Task: estimate the ML-r²SCAN result for tetragonal GdNi4Al8 (I4/mmm).
Answer: largest spin magnetic moment in an atom-centered sphere 7.06 Bohr magnetons

Q: What does ML-r²SCAN give for trigonal TaCoC (P-3)?
A: The largest spin magnetic moment in an atom-centered sphere is 1.02 Bohr magnetons.

Task: estimate the ML-r²SCAN+U result for monoclinic Ni3PtO2(BO3)2 (C2/m).
Answer: largest spin magnetic moment in an atom-centered sphere 1.71 Bohr magnetons

Task: estimate the ML-r²SCAN result for monoclinic LaDy2MnGaSe7 (Cm) (remark: 4f moments left out).
Answer: largest spin magnetic moment in an atom-centered sphere 4.34 Bohr magnetons

Task: estimate the ML-r²SCAN result for orthorhombic CeRhGa4 (Cmcm).
Answer: largest spin magnetic moment in an atom-centered sphere 0.85 Bohr magnetons

Q: What does ML-r²SCAN+U+rVV10 give for cubic Fr2KMoCl6 (Fm-3m)?
A: The largest spin magnetic moment in an atom-centered sphere is 2.15 Bohr magnetons.

Task: estimate the ML-r²SCAN result for orthorhombic CaMn2O4(O2)2 (Fddd).
Answer: largest spin magnetic moment in an atom-centered sphere 2.03 Bohr magnetons

Q: What does ML-r²SCAN give for tetragonal HfMn2Si2 (I4/mmm)?
A: The largest spin magnetic moment in an atom-centered sphere is 2.40 Bohr magnetons.

Q: What does ML-r²SCAN+U give for Pr2CoPtO6 (P21/c) (remark: 4f moments left out)?
A: The largest spin magnetic moment in an atom-centered sphere is 2.56 Bohr magnetons.

Task: estimate the ML-r²SCAN result for CdCu2(BO3)2 (I-42m).
Answer: largest spin magnetic moment in an atom-centered sphere 0.67 Bohr magnetons

Q: What does ML-r²SCAN give for cubic MgZrCrRu3 (Pm-3m)?
A: The largest spin magnetic moment in an atom-centered sphere is 2.23 Bohr magnetons.

Q: What does ML-r²SCAN give for triclinic Ca6Th6Np3Cu10S29 (P-1)?
A: The largest spin magnetic moment in an atom-centered sphere is 3.29 Bohr magnetons.

Task: estimate the ML-r²SCAN result for Y6Hf2In2Ru9 (R-3m).
Answer: largest spin magnetic moment in an atom-centered sphere 0.38 Bohr magnetons

Task: estimate the ML-r²SCAN result for NbV2Ga2 (C2/m).
Answer: largest spin magnetic moment in an atom-centered sphere 0.72 Bohr magnetons

Task: estimate the ML-r²SCAN result for orthorhombic YFe2Ge3 (Cmcm).
Answer: largest spin magnetic moment in an atom-centered sphere 2.26 Bohr magnetons

Task: estimate the ML-r²SCAN result for tetragonal La2MoPt3Mg4 (P-4m2).
Answer: largest spin magnetic moment in an atom-centered sphere 1.62 Bohr magnetons